Estimates from a network trained on simulations for possibly hypothetical materials

At the ML-DFT-r2SCAN level, Pd3C2 (space group R-3m) shows a cohesive energy Ec of 5.22 eV per atom.

At the ML-DFT-r2SCAN level, La₃BiIn₄Te₆Se₂ (space group No. 166) shows a cohesive energy Ec of 3.76 eV per atom.

At the ML-DFT-r2SCAN level, PdRbO (space group No. 129) shows a cohesive energy Ec of 3.34 eV per atom.

According to ML-DFT-r2SCAN, CrGe₃ (space group No. 156) has a cohesive energy Ec of 3.65 eV per atom.

At the ML-DFT-r2SCAN level, ordered Zn₀.₅Mg₁.₅Ni (space group No. 191) shows a cohesive energy Ec of 2.73 eV per atom.

According to ML-r2SCAN+rVV10, C₁₆H₂₄CaI₆O₁₀S₄ (space group No. 2) has a cohesive energy Ec of 4.26 eV per atom.

At the ML-DFT-r2SCAN level, NpCuSrO (space group No. 129) shows a cohesive energy Ec of 4.75 eV per atom.

At the ML-DFT-r2SCAN level, Ti₂Fe₂CoPdAl₂ (space group No. 115) shows a cohesive energy Ec of 4.81 eV per atom.

According to ML-DFT-r2SCAN, AgPd2Sn3 (space group P6/mmm) has a cohesive energy Ec of 3.69 eV per atom.

At the ML-DFT-r2SCAN level, ordered Sn₀.₆₂₅Ge₀.₃₇₅ (space group No. 156) shows a cohesive energy Ec of 3.42 eV per atom.

At the ML-r2SCAN+rVV10 level, CdAlAsS (space group I212121) shows a cohesive energy Ec of 3.51 eV per atom.

According to ML-DFT-r2SCAN, Ba3Mg3Zn2Ni4 (space group Pmma) has a cohesive energy Ec of 2.80 eV per atom.

According to ML-r2SCAN+rVV10, TlNaS₂ (space group No. 166) has a cohesive energy Ec of 3.06 eV per atom.

At the ML-DFT-r2SCAN level, ZrTaOs₂ (space group No. 221) shows a cohesive energy Ec of 7.86 eV per atom.

According to ML-r2SCAN+rVV10, K₃NbSe₄ (space group No. 62) has a cohesive energy Ec of 3.83 eV per atom.

At the ML-r2SCAN+rVV10 level, SmAg3Se3 (space group Cc) shows a cohesive energy Ec of 3.97 eV per atom.

According to ML-DFT-r2SCAN, ordered Ba₀.₅Ca₀.₅Ge₂Pb₂O₇ (space group No. 1) has a cohesive energy Ec of 4.82 eV per atom.

According to ML-DFT-r2SCAN, Zr6CrIr2Pb3F12 (space group P1) has a cohesive energy Ec of 5.61 eV per atom.

At the ML-DFT-r2SCAN level, Ni₃PdPt₄W₄ (space group No. 12) shows a cohesive energy Ec of 6.27 eV per atom.

According to ML-r2SCAN+rVV10, B₂₀H₁₂Cl₄N₂ (space group No. 14) has a cohesive energy Ec of 4.87 eV per atom.

According to ML-DFT-r2SCAN, LaCaMgCu (space group No. 216) has a cohesive energy Ec of 2.95 eV per atom.

At the ML-r2SCAN+rVV10 level, FeY2TaS6 (space group Cmc21) shows a cohesive energy Ec of 5.64 eV per atom.

At the ML-DFT-r2SCAN level, Li₂Ca₃Mg₂Al₂N₆ (space group No. 8) shows a cohesive energy Ec of 4.34 eV per atom.

At the ML-r2SCAN+rVV10 level, Ra₇Na₂SiPt₇O₂₄ (space group No. 4) shows a cohesive energy Ec of 5.04 eV per atom.